Surrogate-model predictions

ML-r2SCAN+rVV10 run on Er2O2Se (01-11) grown on Ca4P2O (110) finished: ideal work of separation (W_sep) = 0.66 J m-2
ML-r2SCAN+rVV10 run on NaYS2 (0001) grown on RbLuO2 (10-14) finished: ideal work of separation (W_sep) = 0.77 J m-2
ML-r2SCAN+rVV10 run on P21/c Co2Al9(001) on Cmcm CaPtO3(011) (remark: this method failed a lab check: work of separation) finished: ideal work of separation (W_sep) = 3.41 J m-2
ML-r2SCAN+rVV10 run on P42/mnm RuO2(101) on I-42d CdSnP2(110) (remark: this method failed a lab check: work of separation) finished: ideal work of separation (W_sep) = 1.21 J m-2
ML-r2SCAN+rVV10 run on TaSi2 (10-10) grown on Cu (111) finished: ideal work of separation (W_sep) = 3.03 J m-2
ML-r2SCAN+rVV10 run on ScGe2 (021) grown on Au2O3 (110) (remark: this method failed a lab check: work of separation) finished: ideal work of separation (W_sep) = 4.52 J m-2
ML-r2SCAN+rVV10 run on MnIr (101) grown on Y2Si2O7 (010) (remark: this method failed a lab check: work of separation) finished: ideal work of separation (W_sep) = 1.13 J m-2
ML-r2SCAN+rVV10 run on Ti(0001) on LiCl(110) (rock salt structure) (remark: this method failed a lab check: a work of adhesion's change between two substrates) finished: separation work = 0.95 J m-2
ML-r2SCAN+rVV10 run on WTe2 (001) grown on PtSb (10-11) finished: ideal work of separation (W_sep) = 0.78 J m-2
ML-r2SCAN+rVV10 run on F-43m BeS(111)A on P63/mmc InGaO3(0001) finished: ideal work of separation (W_sep) = 2.38 J m-2
ML-r2SCAN+rVV10 run on V3S (110) grown on Nb2B3 (010) finished: ideal work of separation (W_sep) = 4.75 J m-2
ML-r2SCAN+rVV10 run on ZnCl2 (110) grown on CsAgO (100) finished: ideal work of separation (W_sep) = 0.88 J m-2